Machine-learning estimates, not calculations

polar orthorhombic hafnium oxide, migration of the As_O–V_O pair, q=+1 by ML-predicted HSE => migration barrier 2.01 eV
C (Fd-3m), O migration by the vacancy mechanism, diamond-cubic, on C's site, paired with a vacancy of C, charge +2 by estimated r²SCAN => migration barrier 6.75 eV
zinc-blende ZnTe, interstitial N diffusion, q=+1 by ML-predicted r²SCAN => migration barrier 0.78 eV
SrTiO3 (I4/mcm), F migration by the interstitial mechanism, tetragonal, charge +1 by ML-estimated HSE => migration barrier 2.16 eV
corundum alumina, migration of the P_O–V_O pair, q=+1 by estimated HSE => migration barrier 2.75 eV
YOF (R-3m), Sb migration by the interstitial mechanism, rhombohedral, charge +1 by ML-r²SCAN => migration barrier 1.52 eV
wurtzite aluminum nitride, migration of the I_N–V_N pair, q=+3 by ML-estimated r²SCAN => migration barrier 4.53 eV
fluorite-type calcium fluoride, interstitial Ta diffusion, q=+5 by ML-estimated HSE => migration barrier 2.78 eV
hexagonal boron nitride, interstitial Ru diffusion, q=0 by ML-predicted r²SCAN => migration barrier 0.35 eV
monoclinic zirconia, migration of the Si_O–V_O pair, q=0 by surrogate r²SCAN => migration barrier 2.59 eV
tetragonal tin monoxide, interstitial vanadium diffusion, q=+2 by ML-HSE => migration barrier 0.98 eV
rhombohedral lithium tantalate, interstitial In diffusion, q=+1 by ML-predicted HSE => migration barrier 1.07 eV
wurtzite gallium nitride, interstitial H diffusion, q=-1 by surrogate r²SCAN => migration barrier 1.65 eV
zinc-blende aluminum arsenide, interstitial Mo diffusion, q=0 by estimated r²SCAN => migration barrier 1.44 eV
rock-salt magnesium oxide, interstitial C diffusion, q=-2 by ML-r²SCAN => migration barrier 2.24 eV
cuprite cuprous oxide, interstitial Mn diffusion, q=+1 by surrogate r²SCAN => migration barrier 0.54 eV
3C-silicon carbide, migration of the In_C–V_C pair, q=+3 by estimated r²SCAN => migration barrier 6.26 eV